These calculated values have been blurred a little, so none is exact

Calculations on Ba on Hf's site next to Ta on Hf's site in monoclinic HfO2 (P21/c) with approximate HSE06 hybrid DFT (remark: the host may rearrange around Ba_Hf–Ta_Hf(+2); a lower state of Ba_Hf–Ta_Hf(+2) may be missing; the host may rearrange around Ba_Hf–Ta_Hf(+1)) yield an ε(2+/+) − Ev of 0.75 eV.